Machine-learning estimates, not calculations

## hexagonal La2O3, substitutional Mo on the La sublattice paired with Ni at a La site
ML-HSE06 results
remark: shallow levels aren't counted
-2/-3 level, VBM-referenced: 4.43 eV

## 2H-WS2 [P63/mmc], Y_W substitutional defect in the first coordination shell of the Zn_W substitutional defect
ML-HSE06 results
remark: shallow levels aren't counted
0/-1 level relative to the VBM: 0.38 eV

## monoclinic HfO2 [P21/c], nearest-neighbor pair of an O interstitial and a V_Hf vacancy
ML-HSE06 results
remark: shallow levels aren't counted
+1/0 transition level relative to the CBM (downward): 4.63 eV

## hafnon (HfSiO4), substitutional Cd on the Hf site paired with the Zn-on-Si substitution at nearest-neighbour distance
ML-predicted HSE06 results
fixed-charge binding energy for Cd_Hf(-2) + Zn_Si(-1) → Cd_Hf–Zn_Si(-3): -0.29 eV

## cubic diamond (C), Na_C-V_C pair
ML-predicted HSE06 results
complex binding energy for total charge -2: 8.34 eV

## zinc-blende SiGe [F-43m], O_Ge-Sn_Si pair, an ordered alloy
ML-estimated HSE06 results
binding energy for all-neutral constituents: 0.99 eV

## fluorite CeO2, sodium interstitial beside rhenium at a cerium site
ML-estimated HSE06 results
binding energy (positive if they attract) (Re_Ce(-2) + Na_i(+1) → Re_Ce–Na_i(-1)): 0.66 eV

## c-Si, nearest-neighbor pair of a N atom at an interstitial site and substitutional Pd on the Si sublattice
ML-estimated HSE06 results
reaction energy gain for Pd_Si(-1) + N_i(0) → Pd_Si–N_i(-1): 1.5 eV